# ML estimates for real and hypothetical materials

With ML-r2SCAN+rVV10, we obtain for Sc<sub>4</sub>CuNiSb<sub>2</sub> [P4/mmm] a density of states at the Fermi energy including spin-orbit interaction of 0.441 per eV per atom.
With ML-r²SCAN, we obtain for W3In2N [P4132] a reflectance at a wavelength of 450 nm of 51.8 %.